Estimates, from a fitted model

compound | ML-estimated refraction index
LiEr0.005Lu0.995F4, 1.5
GdAg9Te6, 3.4
P21/m WSrS3, 2.8
FeKGe3O8, 1.7
CuRbF3, 1.6
CdH6Br2N2, 1.7
K2CuH4Br4O2, 1.7
KAl(CrO4)2, 1.9
LiSbP2O8, 1.6
CrCs5F8, 1.5
AlH2CrO2F3, 1.5
SnCs2O2, 2.0
BSeBr, 2.1
IrEu2O4, 2.4
BeGeAs2, 3.4
Y2SrSe4, 2.5
Zn2PSe2I3, 2.5
Ru0.2Ti0.8S1.95, 3.5
Ca1.25Mg3.75Ta4S15, 2.8
KIn2IO6, 1.9
Sm2Sc2CuO7, 2.1
Ho(IO3)3, 2.0
P213 Rb2Fe2S3O12, 1.6
RbNaSeO4, 1.5